| Formula | Functional | Remark | Formation energy [eV/atom] |
|---|---|---|---|
| amorphous La₀.₅₂Al₀.₂₈Sr₀.₂O₀.₁₇N₀.₈₂ | ML-r2SCAN+rVV10 | a learned potential made the glass | -1.78 |
| amorphous Si54Al27Cu19 oxynitride with 50% N | ML-r2SCAN+rVV10 | a learned potential made the glass | -1.85 |
| amorphous Mo67Hf24Nb9 oxide | ML-r2SCAN+rVV10 | a learned potential made the glass | -2.64 |
| amorphous Al74Mn14Y12 oxide | ML-r2SCAN+rVV10 | a learned potential made the glass | -3.15 |
| amorphous SiO₂-ZrO₂-B₂O₃ (46 mol% ZrO₂ and 7 mol% B₂O₃, balance SiO₂) | ML-r2SCAN+rVV10 | a learned potential made the glass | -3.17 |
| amorphous Al₀.₈₂Ta₀.₁₈O₀.₇₉N₀.₅₉ | ML-r2SCAN+rVV10 | a learned potential made the glass | -2.34 |
| amorphous ZnO-SiO₂ (34 mol% SiO₂, balance ZnO) | ML-r2SCAN+rVV10 | a learned potential made the glass | -2.18 |
| amorphous ZnO-WO₃-Ga₂O₃-SiO₂ (31.6 mol% WO₃, 8.4 mol% SiO₂ and 5.3 mol% Ga₂O₃, balance ZnO) | ML-r2SCAN+rVV10 | a learned potential made the glass | -2.03 |
| amorphous Ta₂O₅-SiO₂-Ga₂O₃-Al₂O₃ (40.8 mol% Ta₂O₅, 6.9 mol% Ga₂O₃ and 6.2 mol% Al₂O₃, balance SiO₂) | ML-r2SCAN+rVV10 | a learned potential made the glass | -2.93 |
| amorphous Al62La20Si18 oxynitride with 50% N | ML-r2SCAN+rVV10 | a learned potential made the glass | -2.30 |
| amorphous Al53Si47 oxynitride with 12% N | ML-r2SCAN+rVV10 | a learned potential made the glass | -2.81 |
| amorphous Si78W12Ti10 oxide | ML-r2SCAN+rVV10 | a learned potential made the glass | -2.87 |
| amorphous Ta₂O₅-La₂O₃-Nb₂O₅-TiO₂ (20.7 mol% La₂O₃, 19.8 mol% TiO₂ and 9.9 mol% Nb₂O₅, balance Ta₂O₅) | ML-r2SCAN+rVV10 | a learned potential made the glass | -3.24 |
| amorphous Ni₆₃La₁₃Hf₁₂Ta₁₂ | ML-r2SCAN | a learned potential made the glass | -0.22 |
| amorphous SiO₂-doped MgO (22 mol% SiO₂) | ML-r2SCAN+rVV10 | a learned potential made the glass | -2.96 |
| amorphous Si₀.₈₉Y₀.₁₁O₀.₉₅N₀.₆₆ | ML-r2SCAN+rVV10 | a learned potential made the glass | -2.19 |
| amorphous Ge₄₀S₂₉P₁₉Se₁₂ | ML-r2SCAN+rVV10 | a learned potential made the glass | -0.08 |
| amorphous Zr₆₇H₂₈N₅ (2.274 g/cc) | ML-r2SCAN+rVV10 | a learned potential made the glass | -0.36 |
| amorphous Ba₀.₅₃Zn₀.₄₇O | ML-r2SCAN+rVV10 | a learned potential made the glass | -2.28 |
| amorphous Nb44H56 at 1.953 g/cm³ | ML-r2SCAN+rVV10 | a learned potential made the glass | -0.19 |
| amorphous Al₂O₃/P₂O₅-doped TiO₂ (12 mol% Al₂O₃ and 8.4 mol% P₂O₅) | ML-r2SCAN+rVV10 | a learned potential made the glass | -3.15 |
| amorphous B57Si39Al4 oxide | ML-r2SCAN+rVV10 | a learned potential made the glass | -2.73 |
| a-Si30.1Ca5.3Y5.3O30.8N28.5 | ML-r2SCAN+rVV10 | a learned potential made the glass | -2.20 |
| amorphous B₄₄Co₃₉Ni₁₇ | ML-r2SCAN | a learned potential made the glass | -0.06 |